Predictions of a model fitted to DFT (not simulated directly).

At the ML-r2SCAN+rVV10 level, the C2/c CaGa4O7 (20-1)/P4/nmm BiOF (001) interface (remark: this method failed a lab check) shows a work of interfacial separation of 0.93 J/m^2.

At the ML-r2SCAN level, tetragonal NbSe (I41md, tetragonal) shows an estimated Eg of 0.00 eV.

At the ML-r2SCAN level, rhombohedral La2SiO4 (R-3m, rhombohedral) shows a ΔHf of -3.18 eV atom⁻¹.

At the ML-r2SCAN with HSE06 band edges level, Bi on Pb's site in PbUO4 (Pbcm) (remark: further charges may be stable) shows an E(0/+) - E_VBM of 1.96 eV.